| Formula | Space group | Case | Method | Remark | Result |
|---|---|---|---|---|---|
| amorphous B46Pb45P9 oxide | - | - | ML-r²SCAN+rVV10 | a learned potential made the glass | formation energy E_f -2.08 eV/atom |
| WTa | Cmmm, #65 | neutral Ta vacancy, under tantalum-rich conditions | ML-r2SCAN | - | formation enthalpy 3.90 eV |
| Fm-3m HfO2(111) on Fd-3m MgRh2O4(100) | - | - | ML-r²SCAN+rVV10 with HSE06 band edges | - | valence-band offset (HfO2 minus MgRh2O4) -1.30 eV |
| Sr2OI2 | Pbam, #55 | - | ML-r2SCAN | - | average LTC at 300 K excluding isotope scattering, from r2SCAN Boltzmann transport calculations 1.01 W/m-K |
| BiIn4Te3 | I4/mmm | (112) surface | ML-RPBE | - | energy of oxygen adsorption with the revised Perdew–Burke–Ernzerhof (RPBE) functional 1.17 eV |
| InGaAs2 with a La0.7Zn0.3O1.16N0.13 overlayer | - | - | ML-r²SCAN with hybrid band edges | a learned potential made the glass; this method failed a lab check | electron injection barrier 2.14 eV |
| Ni16ZnMg7O32 | I-42m, #121 | - | ML-r²SCAN+U | - | hole effective mass mh* 3.09 mₑ |
| RuRaCl6 | C2/c, #15 | - | ML-r²SCAN+rVV10 | - | predicted band-gap energy 0.51 eV |
| Hf(0001)/BP(111)B Schottky contact | - | - | ML-r²SCAN+rVV10 with HSE06 band edges | this method failed a lab check | ΦBn 0.82 eV |
| SrRb2P2O6 | C2/m, #12 | temperature: 300 | ML-r2SCAN | - | average LTC at 300 K excluding isotope scattering, from r2SCAN Boltzmann transport calculations 1.48 W/m-K |
| In0.6875Al0.125Ga0.1875As0.5Sb0.5/AlSb interface (substrate: GaSb(001)) | - | - | ML-HSE06+SOC | this method failed a lab check | conduction-band offset (AlSb minus In0.6875Al0.125Ga0.1875As0.5Sb0.5) 0.94 eV |
| Lu2Co15Ru2 | P63/mmc | (10-11) surface | ML-r2SCAN | - | vacuum work function 4.14 eV |